Cs3CdNi2Sb4S13 (R3m)
functional: ML-HSE
predicted least direct gap: 1.36 eV

orthorhombic Ga3IrY3 (Cmcm)
functional: ML-r²SCAN
interband ε2 (5 eV): 8.7